A fitted model's guesses for possibly hypothetical materials

## C$_{16}$H$_{14}$N$_4$O (space group P2$_1$, monoclinic)
ML-r²SCAN results
phonon free energy F$_{ph}$(50 K): 208.4 meV/atom

## Bi$_4$GeTe$_7$ (space group P$\bar{3}$m1, trigonal)
ML-r²SCAN+rVV10 results
phonon free energy F$_{ph}$(50 K): 13.4 meV/atom

## CuSr$_2$Ge$_2$O$_7$ (space group P$\bar{4}$2$_1$m, tetragonal)
ML-r²SCAN results
phonon free energy F$_{ph}$(50 K): 61.8 meV/atom

## Gd2O2(CN2) (space group P-3m1)
ML-r²SCAN results
phonon free energy F$_{ph}$(50 K): 81.4 meV/atom

## TiAsO$_4$F (space group C2/c, monoclinic)
ML-r²SCAN results
phonon free energy F$_{ph}$(50 K): 74.6 meV/atom

## RhCo$_6$Ti$_2$N$_3$ (space group I4$_1$/amd, tetragonal)
ML-r²SCAN results
phonon free energy F$_{ph}$(50 K): 55.7 meV/atom

## Ga$_4$AgSr$_2$Ge$_3$ (space group P$\bar{4}$m2, tetragonal)
ML-r²SCAN results
phonon free energy F$_{ph}$(50 K): 22.6 meV/atom

## SnInAgTe$_4$ (space group P6$_3$/m, hexagonal)
ML-r²SCAN results
phonon free energy F$_{ph}$(50 K): 16.2 meV/atom

## SnLi$_4$O$_4$ (space group Cmcm, orthorhombic)
ML-r²SCAN results
phonon free energy F$_{ph}$(50 K): 75.2 meV/atom

## BiTePdCl$_3$ (space group P4/nmm, tetragonal)
ML-r²SCAN+rVV10 results
phonon free energy F$_{ph}$(50 K): 24.4 meV/atom

## Ba3InP3 (space group Cmcm)
ML-r²SCAN results
phonon free energy F$_{ph}$(50 K): 24.0 meV/atom

## Cu3AgSe28S2O6 (space group P4/m)
ML-r²SCAN results
phonon free energy F$_{ph}$(50 K): 33.2 meV/atom